{"compound": "BaNd2PdO5", "space_group": "P4/mbm", "system": "Ca on Nd's site", "method": "an ML model of the study of a defect (r²SCAN+rVV10, against HSE06's band edges, with one trapped carrier's self-interaction removed)", "remark": "further charges may be stable", "defect formation energy (DFE) with EF at the center of the band gap, under defect-favoring growth conditions [eV]": -0.49}
{"compound": "BaTl2SnTe3S", "space_group": "P1", "method": "ML-r²SCAN+rVV10", "remark": "without LO-TO splitting", "highest Γ-point phonon frequency [cm-1]": 291}
{"compound": "MgTa2O6", "space_group": "Pbcn", "method": "ML-r2SCAN", "effective mass of electrons [m0]": 3.5}
{"compound": "H4Si3O4", "space_group": "P21", "method": "ML-r²SCAN+rVV10", "predicted band-gap energy [eV]": 6.43}
{"compound": "Na(110)–Sr-terminated SrZrO3(010) interface", "method": "ML-r²SCAN+rVV10 with HSE06 band edges", "n-type Schottky barrier [eV]": 1.29}
{"compound": "MgSc5Cu3S10", "space_group": "P-6", "method": "ML-r²SCAN, quasi-harmonic to first order", "r2SCAN-calculated average linear thermal expansivity at room temperature [ppm/°C]": 11.6}
{"compound": "amorphous Ti-Si-O-N (cation ratio Ti:Si = 76:24, N/(N+O) = 0.32)", "method": "ML-HSE06", "remark": "a learned potential made the glass", "predicted band gap Eg including band-tail states [eV]": 2.84}
{"compound": "amorphous Hf39Si36Ti25 oxide", "method": "ML-r2SCAN", "remark": "a learned potential made the glass", "static dielectric constant": 12.4}
{"compound": "amorphous Ni–Co–Si–B (48 at.% Ni, 18 at.% Co, 14 at.% Si and 20 at.% B)", "method": "ML-r2SCAN", "remark": "a learned potential made the glass", "ΔE_form [eV per atom]": -0.20}
{"compound": "Ba2Li4CeTiAg5S10", "space_group": "C2/m", "method": "ML-HSE06", "predicted band-gap energy [eV]": 1.62}
{"compound": "Pd2AuAl", "space_group": "P4/mbm", "method": "ML-r2SCAN", "remark": "without LO-TO splitting", "highest Γ-point phonon frequency [cm-1]": 295}
{"compound": "Zn10SeSO8", "space_group": "R3m", "system": "(11-20) surface plane, from the bulk band edges", "method": "ML-r2SCAN", "IP [eV]": 5.77}
{"compound": "Cu(001)–AlF3(10−10) interface", "method": "ML-r²SCAN+rVV10 with HSE06 band edges", "n-type Schottky barrier [eV]": 2.31}
{"compound": "Pt3TiO8", "space_group": "P63mc", "method": "ML-r2SCAN", "effective mass of electrons [m0]": 2.13}
{"compound": "a-Al2O3/Bi3Ti interface", "method": "ML-r2SCAN", "remark": "a learned potential made the glass; this method failed a lab check", "gate electrode EWF [eV]": 4.23}
{"compound": "Zr(0001)–Sr2TiO4(001) interface", "method": "ML-r²SCAN+rVV10 with HSE06 band edges", "n-type Schottky barrier [eV]": -0.23}
{"compound": "SrPt5As2", "space_group": "Im-3m", "system": "(110) surface", "method": "ML-r2SCAN", "work function Φ [eV]": 4.04}
{"compound": "CaHg2O2", "space_group": "C2/m", "system": "at 300 K", "method": "ML-r2SCAN", "isotope-pure lattice thermal conductivity (LTC) [W/m-K]": 4.0}
{"compound": "Ca3TiB6O14", "space_group": "P21", "method": "ML-HSE06", "predicted band-gap energy [eV]": 4.92}
{"compound": "Th5As3", "space_group": "P63/mcm", "method": "ML-r2SCAN", "predicted band-gap energy [eV]": 0.00}
{"compound": "NaTaO3/KNb0.75Ta0.25O3 heterostructure on a (001) SrZr0.25Hf0.75O3 substrate", "method": "an ML model of a dielectric-dependent hybrid + spin-orbit coupling", "remark": "this method failed a lab check", "conduction band lineup (second layer measured from the first layer) [eV]": -0.82}
{"compound": "ScFe2Pb2", "space_group": "Fddd", "method": "ML-r2SCAN", "plasma energy ħω_p [eV]": 2.88}
{"compound": "bilayer NbNi2Te3", "method": "ML-r²SCAN+rVV10", "remark": "this method failed a lab check", "work of adhesion (Wad) [J m⁻²]": 0.357}
{"compound": "TaCoCuAl", "space_group": "F-43m", "method": "ML-r2SCAN", "bulk elastic modulus [GPa]": 192}
{"compound": "Sr3Sb", "space_group": "Pnma", "system": "(001) surface", "method": "ML-PBEsol", "γ_surf [J m⁻²]": 0.45}
{"compound": "bilayer GaSiCl", "method": "ML-r²SCAN+rVV10", "remark": "this method failed a lab check", "work of adhesion (Wad) [J m⁻²]": 0.213}
{"compound": "amorphous SiO2/HfO2 with an oxide layer of Tm", "method": "ML-r2SCAN", "remark": "a learned potential made the glass; this method failed a lab check; the HfO2 is largely crystalline", "Vth change [V]": -0.244}
{"compound": "NaPb26Se26F", "space_group": "I4mm", "method": "ML-HSEsol", "enthalpy of formation [eV per atom]": -0.66}
{"compound": "PbUSn2S6", "space_group": "R3", "system": "Ta on U's site, in the growth that favours it most", "method": "ML-r²SCAN with HSE06 band edges", "remark": "further charges may be stable", "midgap formation energy [eV]": 0.77}
{"compound": "Ca3Ga2", "space_group": "P4/mbm", "system": "(101) surface plane", "method": "ML-r2SCAN", "work function Φ [eV]": 2.82}
{"compound": "Ti(0001) on Nb-ended Nb2AlC(0001) (211 MAX structure)", "method": "ML-r²SCAN+rVV10", "remark": "this method failed a lab check", "separation work [J m⁻²]": 4.76}
{"compound": "MgZnSe2", "space_group": "P-1", "method": "ML-r²SCAN+rVV10", "remark": "without LO-TO splitting", "highest Γ-point phonon frequency [cm-1]": 313}